Surrogate-model predictions for real and hypothetical materials (not first-principles results).

VC(110) (rock salt type)/Cu(001) interface by ML-r2SCAN+rVV10 (remark: this method failed a lab check) -> interface separation energy 3.6 J/m²
Mo2N(001) (anti-anatase type)/Tl(0001) interface by ML-r2SCAN+rVV10 (remark: this method failed a lab check) -> interface separation energy 1.6 J/m²
TaN-terminated TaN(0001) (ε-TaN structure)/Rh(001) interface by ML-r2SCAN+rVV10 (remark: this method failed a lab check) -> interface separation energy 3.3 J/m²
MoSi2(101) (molybdenum disilicide type)/Ir(001) interface by ML-r2SCAN+rVV10 (remark: this method failed a lab check) -> interface separation energy 5.2 J/m²
Ba(110) on BeO(10−10) (wurtzite structure) by ML-r2SCAN+rVV10 (remark: this method failed a lab check) -> interface separation energy 0.6 J/m²
Mo-terminated SrMoO3(001) (cubic perovskite type)/Mg(0001) interface by ML-r2SCAN+rVV10 (remark: this method failed a lab check) -> interface separation energy 1.6 J/m²
Ti-terminated Ti3AlC2(0001) (312 MAX type)/RuAl(110) interface by ML-r2SCAN+rVV10 (remark: this method failed a lab check) -> interface separation energy 5.0 J/m²
Nb2C(0001) (anti-CdI2 type)/TiAl(101) interface by ML-r2SCAN+rVV10 (remark: this method failed a lab check) -> interface separation energy 4.4 J/m²
Mo-terminated SrMoO3(001) (cubic perovskite type)/Ti(0001) interface by ML-r2SCAN+rVV10 (remark: this method failed a lab check) -> interface separation energy 4.0 J/m²
N-terminated Ta2N(−12−11) (ε-Fe2N type)/Sr(111) interface by ML-r2SCAN+rVV10 (remark: this method failed a lab check) -> interface separation energy 1.8 J/m²
Ir(111) on MgCO3(10−14) (calcite structure) by ML-r2SCAN+rVV10 (remark: this method failed a lab check) -> interface separation energy 0.6 J/m²
SnO2(101) (rutile type)/Ti(0001) interface by ML-r2SCAN+rVV10 (remark: this method failed a lab check) -> interface separation energy 5.5 J/m²
Pd2Si(11−21) (Fe2P type)/Ta(110) interface by ML-r2SCAN+rVV10 (remark: this method failed a lab check) -> interface separation energy 4.1 J/m²
W2C(111) (ζ-Fe2N type)/Ba(110) interface by ML-r2SCAN+rVV10 (remark: this method failed a lab check) -> interface separation energy 2.1 J/m²
VB(111) (CrB type)/Ni(001) interface by ML-r2SCAN+rVV10 (remark: this method failed a lab check) -> interface separation energy 5.1 J/m²
Pb-terminated PbTiO3(100) (tetragonal perovskite type)/Al3Sc(111) interface by ML-r2SCAN+rVV10 (remark: this method failed a lab check) -> interface separation energy 0.8 J/m²
BaWO4(001) (scheelite type)/Au(001) interface by ML-r2SCAN+rVV10 (remark: this method failed a lab check) -> interface separation energy 0.5 J/m²
B-terminated HfB2(0001) (aluminium diboride type)/Mo(110) interface by ML-r2SCAN+rVV10 (remark: this method failed a lab check) -> interface separation energy 6.1 J/m²
PtSi(210) (MnP type)/TiN(001) interface by ML-r2SCAN+rVV10 (remark: this method failed a lab check) -> interface separation energy 1.6 J/m²
MoB2(10−14) (rhombohedral MoB2 type)/Pt(111) interface by ML-r2SCAN+rVV10 (remark: this method failed a lab check) -> interface separation energy 4.0 J/m²
Cu(001) on Ca-ended CaZrO3(010) (orthorhombic perovskite structure) by ML-r2SCAN+rVV10 (remark: this method failed a lab check) -> interface separation energy 1.1 J/m²
SiO2(0001) (quartz structure)/Ti(0001) interface by ML-r2SCAN+rVV10 (remark: this method failed a lab check) -> interface separation energy 0.6 J/m²
YAlO3(010) (orthorhombic perovskite type)/TiN(001) interface by ML-r2SCAN+rVV10 (remark: this method failed a lab check) -> interface separation energy 1.9 J/m²
Bi(0001) on Sr-ended SrMoO3(001) (cubic perovskite structure) by ML-r2SCAN+rVV10 (remark: this method failed a lab check) -> interface separation energy 0.7 J/m²